Machine-learning estimates, not calculations

ML-estimated r2SCAN+rVV10 predicts that Fm-3m CeO2(111) on Fm-3m PbTe(100) has an interfacial work of separation of 0.6 J/m2. ML-estimated r2SCAN+rVV10 predicts that ScTe(10-13)/La<sub>2</sub>O<sub>2</sub>S(0001) (remark: this method failed a lab check: work of separation) has an interfacial work of separation of 1.4 J/m2.